Values estimated by a neural network for real and hypothetical materials

ML-HSEsol gives Na₂MoO₄ [Pnma, no. 62] (remark: without LO-TO splitting) a highest-frequency Γ mode without LO–TO splitting of 970 1/cm. ML-r²SCAN predicts that La3Ta4PoBiO18 [P-31c] (remark: without LO-TO splitting) has a highest-frequency Γ mode without LO–TO splitting of 789 1/cm. ML-HSE predicts that GdSc₂BO₆ [R3, no. 146] (remark: without LO-TO splitting) has a highest-frequency Γ mode without LO–TO splitting of 949 1/cm. ML-r²SCAN predicts that Y₃Ga₅SnO₁₄ [P321, no. 150] (remark: without LO-TO splitting) has a highest-frequency Γ mode without LO–TO splitting of 760 1/cm. ML-r2SCAN+rVV10 gives CuTeSeCl [P2₁/c, no. 14] (remark: without LO-TO splitting) a highest-frequency Γ mode without LO–TO splitting of 248 1/cm. ML-HSE gives RbTaTeO6 [P4122] (remark: without LO-TO splitting) a highest-frequency Γ mode without LO–TO splitting of 929 1/cm. ML-HSEsol gives MgCdSe2 [Pna21] (remark: without LO-TO splitting) a highest-frequency Γ mode without LO–TO splitting of 297 1/cm. ML-r²SCAN gives UO₂Cl [Cmcm, no. 63] (remark: without LO-TO splitting) a highest-frequency Γ mode without LO–TO splitting of 664 1/cm. ML-r2SCAN+U predicts that CrRuO₃ [R3c, no. 161] (remark: without LO-TO splitting) has a highest-frequency Γ mode without LO–TO splitting of 667 1/cm. ML-r2SCAN+rVV10 predicts that H₅C₆N₃O [P1̄, no. 2] (remark: without LO-TO splitting) has a highest-frequency Γ mode without LO–TO splitting of 3420 1/cm. ML-r²SCAN predicts that K₂Fe₄Te₃S₃ [P3̄, no. 147] (remark: without LO-TO splitting) has a highest-frequency Γ mode without LO–TO splitting of 363 1/cm. ML-r2SCAN+rVV10 predicts that Al₄SbAs₃ [P4̄3m, no. 215] (remark: without LO-TO splitting) has a highest-frequency Γ mode without LO–TO splitting of 388 1/cm. ML-r²SCAN gives Rb(H3PO4)(H2PO4) [P21/c] (remark: without LO-TO splitting) a highest-frequency Γ mode without LO–TO splitting of 3139 1/cm. ML-r2SCAN+rVV10 gives BaCa₂Se₃ [P3̄m1, no. 164] (remark: without LO-TO splitting) a highest-frequency Γ mode without LO–TO splitting of 243 1/cm. ML-r²SCAN gives C₂H₄N₂O₂ [P2₁/c, no. 14] (remark: without LO-TO splitting) a highest-frequency Γ mode without LO–TO splitting of 3451 1/cm. ML-r²SCAN predicts that Y₂Er₃Zr₃Se₂O₁₀ [I4̄, no. 82] (remark: without LO-TO splitting) has a highest-frequency Γ mode without LO–TO splitting of 648 1/cm.